Estimates from a network trained on simulations for possibly hypothetical materials (not calculations).

crystal & symmetry & system & theory & remark & result \\
\hline
monoclinic calcium yttrium hafnium selenide CaY2HfSe6 & C2, monoclinic & - & ML-r2SCAN & - & electronic permittivity 6.6 \\
hafnium(0001) in contact with magnesium oxide (001) & - & - & ML-r²SCAN+rVV10 with HSE06 band edges & - & electron barrier 2.4 eV \\
tetragonal strontium palladium germanide SrPd2Ge2 & P4/nmm, tetragonal & - & ML-r2SCAN & - & shear modulus 28 GPa \\
rock-salt magnesium oxide (100)/tetragonal Ga2AsP(100) [zincblende (110)] heterojunction & - & - & ML-r²SCAN+rVV10 with HSE06 band edges & - & valence offset (film less substrate) -1.9 eV \\
orthorhombic protactinium zinc cadmium oxide Pa16ZnCd7O48 & Immm, orthorhombic & - & ML-r²SCAN+U & without LO-TO splitting & highest zone-center phonon frequency 742 cm⁻¹ \\
tetragonal CaAs2Sb & P4/mmm, tetragonal & - & ML-r²SCAN+rVV10 & - & plasma frequency 6.9 eV \\
scandium trialuminide (111) in contact with dimolybdenum boride (101) & - & - & ML-r²SCAN+rVV10 & this method failed a lab check & work of separation 3.8 J/m² \\
rhombohedral platinum sulfide Pt2S3 & R-3m, rhombohedral & pair of Pt_S and S_Pt antisite defects, charge: 0 & ML-r²SCAN+rVV10 & - & energy to exchange two nearby atoms 2.9 eV \\
amorphous Si93Hf7 oxide & - & - & ML-r²SCAN with HSE06's shift & a learned potential made the glass; this method failed a lab check & estimated Tauc gap 6.9 eV \\
cubic Nd-Pt-In compound NdPt4In & F-43m, cubic & - & ML-r2SCAN & - & shear modulus 53 GPa \\
Si0.71875Ge0.28125/Si0.625Ge0.375 on Si0.03Ge0.97(001) & - & - & ML-HSE06 + SOC & this method failed a lab check & hole barrier from the first layer into the second 0.0 eV \\
monoclinic cerium indium nitride Ce2InN & P2/m, monoclinic & - & ML-r²SCAN+rVV10, quasi-harmonic to first order & - & mean linear thermal expansion at 300 K by r2SCAN 11 10⁻⁶/K \\